Surrogate-model predictions for materials that may not exist (not simulated directly):

We ran ML-r²SCAN+rVV10 shifted to the HSE06 gap on Nd5Ni3Bi5Au2 (space group F-43m) (remark: 4f levels left out) and found that its estimated onset above band gap is 0.373 eV.

When ZrLi3F7 (space group Cm, no. 8) is calculated with ML-r²SCAN shifted to the HSE06 gap, the estimated onset above band gap is 0.129 eV.

We ran ML-r²SCAN+U shifted to the HSE06 gap on PdCu7Fe4F24 (space group C2/c, no. 15) and found that its estimated onset above band gap is 0.065 eV.

We ran ML-r²SCAN shifted to the HSE06 gap on LaSe3H3 (space group P6_3/m, no. 176) and found that its estimated onset above band gap is 0.318 eV.